Estimated by a model fitted to DFT

I41md NbAs(001) on P4/mmm TaRu(111) / estimated r2SCAN+rVV10 / work of separation W_sep 4.58 J/m^2